# Output of a DFT surrogate for real and hypothetical materials

ML-r²SCAN+rVV10 gives Rb$_2$CdSiSe$_4$ in I-42m a CBM effective mass of 0.35 m_0.
ML-r²SCAN+rVV10 gives (W$_2$H$_6$)Br$_2$·2H$_2$O in P2$_1$/c a CBM effective mass of 2.22 m_0.
ML-r²SCAN+U+rVV10 predicts that AsPF$_8$ in P-3 has a CBM effective mass of 1.29 m_0.
ML-DFT-r2SCAN predicts that Ca$_4$Cu$_3$Sn$_6$P$_{15}$Au$_2$ in P6$_3$mc has a CBM effective mass of 0.34 m_0.